{"compound": "CrZrTaO₆", "space_group": "P4₂nm", "method": "ML-r²SCAN+U", "highest phonon frequency [cm-1]": 830}
{"compound": "TiVMoAl", "space_group": "F-43m", "method": "ML-r2SCAN", "longitudinal sound speed [km/s]": 6.49}
{"compound": "ordered YSe₀.₂₅Te₀.₇₅", "space_group": "Pm-3m", "method": "ML-r2SCAN", "reflectance (633 nm) [%]": 55.1}
{"compound": "NdBiAsO", "space_group": "P4/nmm", "method": "ML-r2SCAN", "wavelength (dip in reflectance) [nm]": 612}
{"compound": "TmTe₂", "space_group": "P4/nmm", "method": "ML-r²SCAN+rVV10", "elastic constant (C12) [GPa]": 57}
{"compound": "Cr₄C₃N", "space_group": "R3m", "method": "ML-HSE06", "lead of parallel spins over the best other order [meV per magnetic atom]": -1}
{"compound": "ZrTiSi6", "space_group": "P63/m", "method": "ML-r2SCAN", "mean sound speed [km/s]": 5.23}
{"compound": "MgAl₃In₃S₁₀", "space_group": "Cmc2₁", "system": "T = 300 K", "method": "ML-r²SCAN+rVV10", "median speed (heat carriers) [km/s]": 2.35}
{"compound": "LaSeF", "space_group": "P6₃/mmc", "system": "S atom occupying a F lattice site, at the chemical potential limit most favorable to the defect", "method": "ML-r²SCAN with HSE06 band edges", "remark": "further charges may be stable", "formation energy with Fermi level at valence band top (charge -1) [eV]": 3.35}
{"compound": "SrAg3InS4", "space_group": "Ama2", "method": "ML-r²SCAN + SOC", "valence spin splitting [meV]": 0.03}
{"compound": "Sc₂Ir₂O₇", "space_group": "Fd-3m", "method": "ML-r2SCAN", "lowest plasmon [eV]": 2.4}
{"compound": "Mg₅Ni₆In", "space_group": "Cmmm", "method": "ML-r2SCAN", "density [g/cm³]": 5.85}